Estimated by a model fitted to DFT

monoclinic HfO2, La occupying one Hf site and a single Te atom replacing O side by side by ML-estimated HSE06 (remark: shallow levels aren't counted) → ε(+3/+1) referenced to the valence band edge 1.53 eV